formula  symmetry  system  theory  specific surface energy [J m-2]
tetragonal calcium palladium aluminum arsenide Ca2Pd7AlAs3(112)  No. 119  -  ML-r2SCAN  1.1
orthorhombic CaCuAl intermetallic  No. 74  (100) surface  ML-r2SCAN  1.0
Ho2U  Immm  (017) surface  ML-r2SCAN  1.2
KFe2Pt3  P6/mmm  (11-20) surface  ML-r2SCAN+rVV10  1.5
Dy3SiN4F  Pnma  (010) surface  ML-r2SCAN  1.4
orthorhombic potassium copper zirconium telluride KCuZrTe3(112)  No. 63  -  ML-r2SCAN+rVV10  0.4
triclinic potassium niobium oxide K2Nb4O11(01-1)  No. 2  -  ML-r2SCAN  0.7
Pu3Ga  Pm-3m  (211) surface  ML-PBEsol  1.3
MgZnGeS4  I-4  (100) surface  ML-r2SCAN+rVV10  0.7
orthorhombic LaYIrGa intermetallic  No. 38  (010) surface  ML-r2SCAN  1.0
orthorhombic Se5Zn4(010)  No. 62  -  ML-r2SCAN  0.3
trigonal NbNi7Au9 intermetallic  No. 156  (11-20) surface  ML-r2SCAN  1.3
cubic Ba3Pt4Zn4 intermetallic  No. 217  (211) surface  ML-r2SCAN  0.8
hexagonal rhenium carbide Re9C(10-10)  No. 187  -  ML-r2SCAN  3.3
HfNb4Bi4  I4/m  (112) surface  ML-r2SCAN  0.7
rhombohedral yttrium calcium selenide Y6CaSe6(02-21)  No. 148  -  ML-r2SCAN  0.7